These calculated values have been blurred a little, so none is exact.

The approximate r2SCAN+rVV10 with HSE06 band edges number for the barrier height for holes going from PrOBr to BiS2 of PrOBr(001) on top of BiS2(10-1) (remark: 4f levels left out) is about -1.95 eV.
Based on approximate r2SCAN+rVV10 with HSE06 band edges, the barrier height for holes going from SiGe to Pb3O4 for SiGe(110) on top of Pb3O4(100) is estimated at about 1.0 eV.
With approximate r2SCAN+rVV10 with HSE06 band edges, the barrier height for holes going from ZnP2 to Sc2O3 for ZnP2(001) on top of Sc2O3(100) is 2.0 eV.
The table lists the approximate r2SCAN+rVV10 with HSE06 band edges barrier height for holes going from MnF2 to K2MgH4 for P42/mnm MnF2(100) on I4/mmm K2MgH4(001) as -1.9 eV.
[approximate r2SCAN+rVV10 with HSE06 band edges] The barrier height for holes going from PdF4 to ZrO2 for PdF4(110) on top of tetragonal ZrO2(101) is about -0.4 eV.
For reference, the approximate r2SCAN+rVV10 with HSE06 band edges barrier height for holes going from Te3SeO8 to TlSbTe2 for P-1 Te3SeO8(001) on R-3m TlSbTe2(10-14) is -2.99 eV.
Note on MoO3(100) on top of BeSe(110): barrier height for holes going from MoO3 to BeSe with approximate r2SCAN+rVV10 with HSE06 band edges is -2.72 eV.
For reference, the approximate r2SCAN+rVV10 with HSE06 band edges barrier height for holes going from Ge4As2Te7 to NiCl2 for Ge4As2Te7(0001) on top of NiCl2(0001) is 3.23 eV.
